Surrogate-model predictions for materials that may not exist (not calculations):

ML-hybrid DFT (HSE06) run on Ca2O3Sr (#71) finished: αe = 9.2 Å³ per formula unit
ML-hybrid DFT (HSE06) run on Br6K4Mg (#167) finished: αe = 30.4 Å³ per formula unit